Neural-network predictions for real and hypothetical materials.

CoNiFrF6 in Imma
functional: ML-r²SCAN+U+rVV10 and HSE06
static dielectric constant ε_0: 7.4

SrGa2B2O7 in P-1
functional: ML-DFT (r2SCAN)
static dielectric constant ε_0: 8.2